ML-r2SCAN+rVV10 predicts that the (10-11) CoZr7Br6 surface (space group R-3, rhombohedral) has a surface energy γ of 0.44 J m-2.

ML-r²SCAN gives Sn on β-Ga2O3(010) an interfacial energy σ of 1.16 J m-2.

ML-r2SCAN+rVV10 predicts that AlZn12Te3Se10 (space group Pm, monoclinic) has an isotope-pure κph at T = 300 K, averaged over directions (BTE, r2SCAN) of 7.6 W m-1 K-1.

ML-r2SCAN with HSE06 band edges gives ZnO(000-1) contacted by RhTe2 (remark: this method failed a lab check) a Schottky barrier to the conduction band of 1.72 eV.

ML-HSE predicts that the (001) surface of ScOF (space group P4/mmm) (from the bulk band edges) has a VBM depth below vacuum of 9.34 eV.

ML-r2SCAN+rVV10 with HSE06 band edges gives Pnnm PtO2(010) on P212121 BaSiO3(001) a VBO (PtO2 − BaSiO3) of 1.32 eV.

ML-DD-RSH-CAM predicts that As on S's site in ZnGaAsS (space group R3m) (remark: further charges may be stable) has an ε(0/-1) − Ev of 0.12 eV.

ML-r2SCAN on a learned potential's paths gives migration of the oxygen vacancy in alpha-potassium ytterbium tungstate (ion charge: -2, path: the easiest) an Em of 0.83 eV.

ML-r2SCAN+rVV10 predicts that amorphous Zn0.76Ga0.15Sn0.09O1.165 (remark: a learned potential made the glass) has an elastic modulus of 99 GPa.

ML-r²SCAN gives Ca6Mg20In3 (space group R-3m) a shear modulus of 23.3 GPa.

ML-RPBE predicts that the (110) surface of TbCr2Mg4 (space group I4/mmm) has a RPBE adsorption energy of O of -2.28 eV.

ML-r²SCAN predicts that Fe5Co2Ge (space group Fmm2, orthorhombic) has a formation energy of -0.06 eV/atom.

ML-DD-RSH-CAM predicts that S on N's site in Li8N2S (space group I41md) (remark: further charges may be stable) has an ε(+1/0) − Ev of 3.77 eV.

ML-r²SCAN predicts that Rh3Mo on a-ZrO2 (remark: a learned potential made the glass; this method failed a lab check) has an EWF of 4.53 eV.

ML-r2SCAN+rVV10 gives amorphous AlSiOxNy (Al:Si = 60:40, O:N = 52:48) (remark: a learned potential made the glass) a density ρ of 3.00 g cm⁻³.

ML-HSE06 + SOC gives In0.3125Al0.6875As0.875P0.125/Al0.3125Ga0.6875Sb on AlAs0.9375Sb0.0625(001) (remark: this method failed a lab check) a VBO (In0.3125Al0.6875As0.875P0.125 − Al0.3125Ga0.6875Sb) of -1.31 eV.